Formula  Theory  Remark  Effective workfunction Φ_eff [eV]
BiW/silica gate stack  ML-DFT (r2SCAN)  a learned potential made the glass; this method failed a lab check  3.99
Pt3Ca/zirconia gate stack, interfacial oxygen 4.5 nm⁻²  ML-DFT (r2SCAN)  a learned potential made the glass; this method failed a lab check  4.82
Pb3Co on amorphous Al2O3  ML-DFT (r2SCAN)  a learned potential made the glass; this method failed a lab check  4.11
V3Ir on amorphous Al2O3  ML-DFT (r2SCAN)  a learned potential made the glass; this method failed a lab check  4.11
Re3Os/zirconia gate stack  ML-DFT (r2SCAN)  a learned potential made the glass; this method failed a lab check  4.34
V3Sn/alumina gate stack  ML-DFT (r2SCAN)  a learned potential made the glass; this method failed a lab check  4.17
crystalline niobium trialuminide/hafnium silicate gate stack, interfacial oxygen 2 nm⁻²  ML-DFT (r2SCAN)  a learned potential made the glass; this method failed a lab check  4.05
Mn3Ta on amorphous SiO2  ML-DFT (r2SCAN)  a learned potential made the glass; this method failed a lab check  4.12
Pb3Ir on amorphous Al2O3  ML-DFT (r2SCAN)  a learned potential made the glass; this method failed a lab check  4.06
RePd/zirconia gate stack  ML-DFT (r2SCAN)  a learned potential made the glass; this method failed a lab check  4.44
crystalline Zr3WN4 on amorphous Al2O3 with 4.5 O/nm² between them  ML-DFT (r2SCAN)  a learned potential made the glass; this method failed a lab check  4.48
crystalline PbC/hafnium oxide gate stack  ML-DFT (r2SCAN)  a learned potential made the glass; this method failed a lab check  4.16
crystalline IrRu/hafnium oxide gate stack, interfacial oxygen 7 nm⁻²  ML-DFT (r2SCAN)  a learned potential made the glass; this method failed a lab check  5.85
iridium trisilicide/silica gate stack  ML-DFT (r2SCAN)  a learned potential made the glass; this method failed a lab check  4.26
crystalline Cu3MoC4/zirconia gate stack, interfacial oxygen 7 nm⁻²  ML-DFT (r2SCAN)  a learned potential made the glass; this method failed a lab check  4.47
crystalline Ta3Zr/alumina gate stack  ML-DFT (r2SCAN)  a learned potential made the glass; this method failed a lab check  3.83
crystalline AgW on amorphous Al2O3 with 2 O/nm² between them  ML-DFT (r2SCAN)  a learned potential made the glass; this method failed a lab check  4.32
cobalt monoantimonide/hafnium oxide gate stack, interfacial oxygen 7 nm⁻²  ML-DFT (r2SCAN)  a learned potential made the glass; this method failed a lab check  5.26
crystalline TcW/zirconia gate stack, interfacial oxygen 7 nm⁻²  ML-DFT (r2SCAN)  a learned potential made the glass; this method failed a lab check  4.62
crystalline TaZr/alumina gate stack  ML-DFT (r2SCAN)  a learned potential made the glass; this method failed a lab check  3.72
crystalline Al3Os/zirconia gate stack  ML-DFT (r2SCAN)  a learned potential made the glass; this method failed a lab check  3.66
crystalline MoScN2/alumina gate stack  ML-DFT (r2SCAN)  a learned potential made the glass; this method failed a lab check  3.39
crystalline AgTc/hafnium silicate gate stack  ML-DFT (r2SCAN)  a learned potential made the glass; this method failed a lab check  4.28
crystalline MoZrC2/silica gate stack  ML-DFT (r2SCAN)  a learned potential made the glass; this method failed a lab check  3.94
Rh3Ni/alumina gate stack, interfacial oxygen 2 nm⁻²  ML-DFT (r2SCAN)  a learned potential made the glass; this method failed a lab check  5.18
NiV/alumina gate stack  ML-DFT (r2SCAN)  a learned potential made the glass; this method failed a lab check  4.19
crystalline Ca on amorphous Al2O3  ML-DFT (r2SCAN)  a learned potential made the glass; this method failed a lab check  3.17
largely disordered CuSr/hafnium silicate gate stack  ML-DFT (r2SCAN)  a learned potential made the glass; this method failed a lab check  3.65
Cu3La on amorphous ZrO2  ML-DFT (r2SCAN)  a learned potential made the glass; this method failed a lab check  3.60
W3Pt on amorphous Al2O3  ML-DFT (r2SCAN)  a learned potential made the glass; this method failed a lab check  4.38
RhSn/silica gate stack  ML-DFT (r2SCAN)  a learned potential made the glass; this method failed a lab check  4.34
W3V/hafnium oxide gate stack  ML-DFT (r2SCAN)  a learned potential made the glass; this method failed a lab check  3.83